Within ML-r2SCAN, Ba3Ge2Sn4 (P3m1) is found to have a room-temperature resistivity of 98 micro-ohm cm. melt-quenched amorphous Sb-S-As-Se (33 at.% S, 23 at.% As and 9 at.% Se, balance Sb) was studied in ML-r2SCAN+rVV10 (remark: a learned potential made the glass), where its formation energy E_f equals -0.07 eV per atom. R-3 BaSnF6(01-12) with a F-43m BP(110) overlayer was studied in ML-r2SCAN+rVV10 with HSE06 band edges, where its valence-band edge of BP above that of BaSnF6 equals 5.71 eV. Within ML-r2SCAN+rVV10, melt-quenched amorphous Si26.4Ba5.6Zr5.2O50.9N11.9 (remark: a learned potential made the glass) is found to have a density ρ of 3.44 g/cm³.